Properties predicted by machine learning for real and hypothetical materials:

crystalline W3Be/a-HfO2 gate stack, with 4.5 interfacial O atoms per nm² / ML-r2SCAN (remark: a learned potential made the glass) / unrelaxed work of separation 3.07 J/m²
PdBe/a-SiO2 gate stack / ML-r2SCAN (remark: a learned potential made the glass) / unrelaxed work of separation 0.94 J/m²
Tc3Ti/a-HfO2 gate stack / ML-r2SCAN (remark: a learned potential made the glass) / unrelaxed work of separation 3.01 J/m²
Bi3V/a-HfO2 gate stack / ML-r2SCAN (remark: a learned potential made the glass) / unrelaxed work of separation 0.33 J/m²
TiZn/a-Al2O3 gate stack / ML-r2SCAN (remark: a learned potential made the glass) / unrelaxed work of separation 1.82 J/m²
largely disordered WY on amorphous ZrO2 / ML-r2SCAN (remark: a learned potential made the glass) / unrelaxed work of separation 4.71 J/m²
Pt3Mo/a-Al2O3 gate stack / ML-r2SCAN (remark: a learned potential made the glass) / unrelaxed work of separation 1.58 J/m²
largely disordered BeTi/a-ZrO2 gate stack, with 2 interfacial O atoms per nm² / ML-r2SCAN (remark: a learned potential made the glass) / unrelaxed work of separation 4.52 J/m²
LiSi/a-Al2O3 gate stack / ML-r2SCAN (remark: a learned potential made the glass) / unrelaxed work of separation 1.91 J/m²
crystalline Rh3Ba on amorphous ZrO2 with 7 O/nm² between them / ML-r2SCAN (remark: a learned potential made the glass) / unrelaxed work of separation 2.72 J/m²
SnV/a-ZrO2 gate stack, with 2 interfacial O atoms per nm² / ML-r2SCAN (remark: a learned potential made the glass) / unrelaxed work of separation 1.85 J/m²
Ga3Cu/a-SiO2 gate stack / ML-r2SCAN (remark: a learned potential made the glass) / unrelaxed work of separation 0.11 J/m²
RuSr/a-Al2O3 gate stack / ML-r2SCAN (remark: a learned potential made the glass) / unrelaxed work of separation 1.98 J/m²
crystalline Sb on amorphous ZrO2 with 7 O/nm² between them / ML-r2SCAN (remark: a learned potential made the glass) / unrelaxed work of separation 2.38 J/m²
OsTa/a-HfO2 gate stack / ML-r2SCAN (remark: a learned potential made the glass) / unrelaxed work of separation 3.45 J/m²
crystalline NbMoN2/a-HfSiO4 gate stack / ML-r2SCAN (remark: a learned potential made the glass) / unrelaxed work of separation 1.32 J/m²